Read every value below as a machine-learned estimate of what the stated method would give, not as a calculation or measurement. Some random noise has been added.

For Ca on Si's site next to Te on O's site in α-quartz SiO2 (P3221), the binding energy (positive if they attract) (between neutral defects) expected from estimated HSE06 is 4.4 eV.
Here the association energy (neutral pair from neutral constituents, energy cost of separating the pair) for Y on the In site neighboring the Ru interstitial in CuAu-I ordered In$_{0.5}$Ga$_{0.5}$As (P$\bar{4}$m2, an ordered alloy) is given by estimated HSE06 as about 1.0 eV.
The binding energy (positive if they attract) (between neutral defects) obtained with estimated HSE06 for the Be–Cl complex (Be(Cu)–Cl(i)) in Cu2O (No. 224) is 2.5 eV.
With estimated HSE06, the binding energy (positive if they attract) (between neutral defects) for Ca on Sc's site next to Se on O's site in cubic Sc2O3 (Ia-3) is 0.9 eV.
For interstitial H next to interstitial Zn in zinc-blende ZnSe (F-43m), estimated HSE06 gives the binding energy of the complex for neutral defects (> 0 is attractive) as about 1.9 eV.
With estimated HSE06, the binding energy (positive if they attract) (between neutral defects) for the Au interstitial adjacent to an O vacancy in baddeleyite (ZrO2) is 5.7 eV.
We report the estimated HSE06 association energy for neutral pair from neutral constituents (> 0 is attractive) for the complex formed by Ag substituting for Ca and Cl substituting for F (AgCa–ClF) in cubic calcium fluoride as 1.6 eV.
In estimated HSE06, the E_bind (neutral pair from neutral constituents, energy cost of separating the pair) associated with the Sc-Co pair (Sc_i–Co_i) in cubic magnesium oxide (Fm-3m) is 4.46 eV.
Result for a chlorine–niobium defect pair (Cl_{N}–Nbᵢ) in GaN, estimated HSE06 level, binding energy (positive if they attract) (between neutral defects): 0.6 eV.
Density functional theory with estimated HSE06 puts the E$_{bind}$ (energy released on pairing) for neutral pair from neutral constituents for Cl on N's site next to Sn on B's site in BN (F-43m) at about -0.6 eV.
Entry for the Co adatom and one Fe atom adsorbed on the sheet in adjacent positions in the WSe2 monolayer lattice: estimated HSE06 binding energy (neutral pair relative to its separate neutral parts, positive if bound) = 1.32 eV.
For a Re–P defect pair (Re_Mg–P_O) in MgO (magnesia), we find the estimated HSE06 complex binding energy (positive means attraction) for neutral pair from neutral constituents to be 5.11 eV.
According to estimated HSE06, the binding energy of the complex for neutral defects (isolated defects minus complex) for oxygen on the sulfur site next to an interstitial sodium atom in zinc-blende SZn (F4̄3m, cubic) equals 1.4 eV.
